Estimates for ideal, clean interfaces

ML-r²SCAN+rVV10 predicts that the orthorhombic ScAlN2(100) [wurtzite (11-20)]/orthorhombic CdP2(110) interface has a work of separation of 1.02 J/m².
ML-r²SCAN+rVV10 predicts that the hexagonal YSi2(10-10)/monoclinic PaOBr3(10-1) interface (remark: this method failed a lab check: work of separation) has a work of separation of 0.31 J/m².